Rough figures, taken from calculations and perturbed at random

| formula | system | functional | ε(+/0) − Ev [eV] |
|---|---|---|---|
| monoclinic hafnia | Si_Hf–W_Hf center | approximate HSE06 hybrid DFT | 3.93 |